Machine-learning estimates for known or invented materials (not simulated directly):

Crystal	Functional	Remark	Electron barrier [eV]
HfPd3 contact on F-terminated diamond(001)	ML-r²SCAN with HSE06 band edges	this method failed a lab check	1.0
NiB on ZnO(000-1)	ML-r²SCAN with HSE06 band edges	this method failed a lab check	-0.1
Sc2Pt contact on GaN(10-10)	ML-r²SCAN with HSE06 band edges	this method failed a lab check	0.8
PtCoO2 contact on 3C-SiC(110)	ML-r²SCAN with HSE06 band edges	this method failed a lab check	0.4
Lu5Si3 contact on GaN(10-10)	ML-r²SCAN with HSE06 band edges	this method failed a lab check	0.7
NbPd3 contact on Si(001)	ML-r²SCAN with HSE06 band edges	this method failed a lab check	0.6
RhSn contact on InAs(110)	ML-r²SCAN with HSE06 band edges	this method failed a lab check	-0.4
V3Si contact on GaN(000-1)	ML-r²SCAN with HSE06 band edges	this method failed a lab check	0.8
ScAs contact on Si(110)	ML-r²SCAN with HSE06 band edges	this method failed a lab check	0.5
HfCo2 contact on H-terminated diamond(001)	ML-r²SCAN with HSE06 band edges	this method failed a lab check	4.2
Ni2P contact on BeTe(001)	ML-r²SCAN with HSE06 band edges	this method failed a lab check	2.0
Ti3Ir contact on ZnSe(001)	ML-r²SCAN with HSE06 band edges	this method failed a lab check	1.1
Zr6FeAl2 on ZnSe(110)	ML-r²SCAN with HSE06 band edges	this method failed a lab check	0.5
NiB on Si(111)	ML-r²SCAN with HSE06 band edges	this method failed a lab check	0.6
TiRu contact on Si(001)	ML-r²SCAN with HSE06 band edges	this method failed a lab check	0.4
NiB on α-Ga2O3(0001)	ML-r²SCAN with HSE06 band edges	this method failed a lab check	0.7